Q: What does ML-r2SCAN+rVV10 give for a neutral barium vacancy in europium barium nitride (EuBaN) (space group No. 129) (μ_Ba at the Ba-rich limit)?
A: The formation energy before geometry optimization is 3.06 eV.

Q: What does ML-DFT (r2SCAN) give for calcium scandium silicide (CaSc$_{2}$Si$_{2}$) (space group No. 139)?
A: The shear wave velocity is 3.73 km/s.

Task: estimate the ML-DFT (r2SCAN) result for barium ruthenium oxide (Ba$_{4}$RuO$_{6}$) (space group No. 167).
Answer: longitudinal elastic wave velocity (v$_{l}$) 4.71 km/s

Task: estimate the ML-r2SCAN+rVV10 result for Cr2RhTe6 (space group P-31m).
Answer: reflectance at 450 nm 46.9 %

Task: estimate the ML-DFT (r2SCAN) result for Au3 In6 Nb1 Pt2 Yb3 (space group No. 129).
Answer: mean imaginary dielectric constant ε₂ due to interband transitions at wavelengths of 800 to 2500 nm 47.9

Task: estimate the ML-DFT (r2SCAN) result for Ti64PtSi31C32 (space group P-6m2).
Answer: N(E$_{F}$) 0.359 per eV per atom

Q: What does ML-DFT (r2SCAN) give for As2 P1 Se1 Zr4 (space group No. 194)?
A: The mean imaginary dielectric constant ε₂ due to interband transitions at wavelengths of 800 to 2500 nm is 36.1.

Q: What does ML-DFT (r2SCAN) give for As1 Li1 Na2 O4 (space group No. 31)?
A: The energy difference between the first and second conduction bands is 1.91 eV.

Task: estimate the ML-DFT (r2SCAN) result for KSbO3 (space group R-3).
Answer: bulk modulus 69 GPa

Task: estimate the ML-r2SCAN+U shifted to the HSE06 gap result for Ca2CoIrO6 (space group P21/c).
Answer: predicted offset of the absorption onset above the band gap 0.080 eV

Task: estimate the ML-DFT (r2SCAN) result for yttrium silicide (YSi$_{5}$) (space group No. 74).
Answer: reflectance at 450 nm 60.4 %

Task: estimate the ML-r2SCAN shifted to the HSE06 gap result for the Na-Rb-Au compound NaRb$_{2}$Au$_{3}$ (space group No. 123).
Answer: predicted offset of the absorption onset above the band gap 1.385 eV

Task: estimate the ML-hybrid DFT (HSE06) result for Cd2P3Cl (space group C2/c).
Answer: refractive index 2.74

Task: estimate the ML-r2SCAN+rVV10 shifted to the HSE06 gap result for CdIn6Cl8 (space group R-3).
Answer: c-axis refractive index at 589 nm 2.38

Task: estimate the ML-DFT (r2SCAN) result for Ga2Sb2Te5 (space group C2/m).
Answer: Debye temperature 150 K

Q: What does ML-DFT (r2SCAN) give for RbB$_{3}$C$_{2}$H$_{12}$ (space group No. 14)?
A: The second-order elastic constant C$_{12}$ is 5 GPa.

Q: What does ML-DFT (r2SCAN) give for tetragonal Bi2AlNi9 (space group P4/mmm)?
A: The reflectance at 650 nm is 67.5 %.

Q: What does ML-DFT (r2SCAN) give for Ag1 Al1 Eu1 O6 Ti1 (space group No. 14)?
A: The phonon band center is 349 cm^-1.

Q: What does ML-r2SCAN with spin–orbit coupling give for Hg(AsF6)Cl (space group P1)?
A: The r²SCAN bandgap including SOC is 2.56 eV.

Q: What does ML-r2SCAN+rVV10 give for IrS2 (space group P-3m1)?
A: The vibrational free energy F$_{vib}$ at T = 50 K is 45.2 meV per atom.

Task: estimate the ML-DFT (r2SCAN) result for a neutral sulfur vacancy in copper chromium sulfide (CuCr$_{2}$S$_{4}$) (space group No. 227) (μ_S at the S-rich limit).
Answer: net moment change 1.76 μ_B

Task: estimate the ML-r2SCAN+rVV10 result for the (100) surface of SiSn3SI8F2 (space group P4/nmm).
Answer: predicted surface bandgap E$_{g}$ 1.13 eV

Task: estimate the ML-DFT (r2SCAN) result for molybdenum rhenium silicide (Mo$_{7}$ReSi$_{16}$) (space group No. 118).
Answer: absolute value of the spin polarization at E$_{F}$ 18.8 %

Task: estimate the ML-r2SCAN and PBEsol+U result for cerium telluride (Ce$_{2}$Te$_{3}$) (space group No. 62).
Answer: sum of infrared (IR) band intensities 1159 km/mol

Task: estimate the ML-DFT (r2SCAN) result for Au5 Ba2 Ca2 Ge4 Rh1 Sb1 (space group No. 115).
Answer: reflectance at 450 nm 42.3 %

Task: estimate the ML-r2SCAN+U and HSE06 result for SrLaCrMoO6 (space group Pc).
Answer: max. thickness-shear k² 0.2 %

Task: estimate the ML-r2SCAN+rVV10 result for cesium thallium indium iodide (Cs$_{3}$TlIn$_{2}$I$_{6}$) (space group No. 12).
Answer: predicted smallest direct gap 2.85 eV

Q: What does ML-DFT (r2SCAN) give for Ca2 Ho1 O6 Sb1 (space group No. 14)?
A: The average LO phonon energy is 62.9 meV.

Q: What does ML-r2SCAN+rVV10 give for Y6Zn2CN (space group P21/m)?
A: The crystal binding energy relative to isolated atoms is 4.87 eV per atom.

Task: estimate the ML-DFT (r2SCAN) result for Nb2Co2AlSb (space group I-42d).
Answer: integrated molar absorption coefficient of the strongest IR band 1804 km/mol

Q: What does ML-r2SCAN shifted to the HSE06 gap give for Cu1 Ge1 Ho3 Se7 (space group No. 173)?
A: The η$_{max}$ of an ideal 0.5 μm thick solar cell (direct transitions only) is 13.6 %.

Q: What does ML-r2SCAN shifted to the HSE06 gap give for GaMo4Se8 (space group Imm2)?
A: The refractive index at 589 nm is 3.87.